Output of a DFT surrogate

compound & space group & theory & bulk modulus K [GPa] \\
\hline
CuFe3Mg3Si2 & P-62m & ML-r2SCAN meta-GGA & 99 \\